Learned estimates of DFT results for materials that may not exist

Compound; Theory; Remark; Effective work function [eV]
Ru3Cr on amorphous ZrO2 with 7 O/nm² between them; ML-DFT-r2SCAN; "a learned potential made the glass; this method failed a lab check"; 5.0
crystalline AuRu electrode on amorphous HfO2; ML-DFT-r2SCAN; "a learned potential made the glass; this method failed a lab check"; 4.9
crystalline BeMo electrode on amorphous HfSiO4; ML-DFT-r2SCAN; "a learned potential made the glass; this method failed a lab check"; 4.2
PtRu electrode on amorphous HfO2; ML-DFT-r2SCAN; "a learned potential made the glass; this method failed a lab check"; 4.8
crystalline HfAu electrode on amorphous ZrO2, with 7 interfacial O atoms per nm²; ML-DFT-r2SCAN; "a learned potential made the glass; this method failed a lab check"; 3.8
Sc3Bi electrode on amorphous Al2O3, with 7 interfacial O atoms per nm²; ML-DFT-r2SCAN; "a learned potential made the glass; this method failed a lab check"; 3.4
IrSb electrode on amorphous SiO2; ML-DFT-r2SCAN; "a learned potential made the glass; this method failed a lab check"; 4.5
Zr3Ir on amorphous SiO2; ML-DFT-r2SCAN; "a learned potential made the glass; this method failed a lab check"; 3.6
CrMn electrode on amorphous ZrO2; ML-DFT-r2SCAN; "a learned potential made the glass; this method failed a lab check"; 4.2
V3Ag electrode on amorphous SiO2; ML-DFT-r2SCAN; "a learned potential made the glass; this method failed a lab check"; 3.9
crystalline VC on amorphous Al2O3; ML-DFT-r2SCAN; "a learned potential made the glass; this method failed a lab check"; 4.4
CdLu electrode on amorphous HfO2; ML-DFT-r2SCAN; "a learned potential made the glass; this method failed a lab check"; 3.3
crystalline TaTiN2 electrode on amorphous HfO2, with 2 interfacial O atoms per nm²; ML-DFT-r2SCAN; "a learned potential made the glass; this method failed a lab check"; 4.2
crystalline TaWN2 electrode on amorphous ZrO2; ML-DFT-r2SCAN; "a learned potential made the glass; this method failed a lab check"; 4.4
crystalline Ni3Ir on amorphous Al2O3 with 7 O/nm² between them; ML-DFT-r2SCAN; "a learned potential made the glass; this method failed a lab check"; 6.3
Zr3Sr electrode on amorphous ZrO2; ML-DFT-r2SCAN; "a learned potential made the glass; this method failed a lab check"; 3.5
Re3Zr on amorphous Al2O3; ML-DFT-r2SCAN; "a learned potential made the glass; this method failed a lab check"; 3.8
TaZr electrode on amorphous Al2O3, with 7 interfacial O atoms per nm²; ML-DFT-r2SCAN; "a learned potential made the glass; this method failed a lab check"; 3.6
WMo electrode on amorphous HfO2; ML-DFT-r2SCAN; "a learned potential made the glass; this method failed a lab check"; 3.9
MgTc on amorphous SiO2; ML-DFT-r2SCAN; "a learned potential made the glass; this method failed a lab check"; 3.3
crystalline Ru3Ir electrode on amorphous ZrO2, with 4.5 interfacial O atoms per nm²; ML-DFT-r2SCAN; "a learned potential made the glass; this method failed a lab check"; 5.2
W3Si electrode on amorphous HfO2, with 7 interfacial O atoms per nm²; ML-DFT-r2SCAN; "a learned potential made the glass; this method failed a lab check"; 4.4
crystalline Hf3ScRh4 electrode on amorphous HfO2; ML-DFT-r2SCAN; "a learned potential made the glass; this method failed a lab check"; 3.7
crystalline NbAlN2 electrode on amorphous HfO2, with 7 interfacial O atoms per nm²; ML-DFT-r2SCAN; "a learned potential made the glass; this method failed a lab check"; 4.6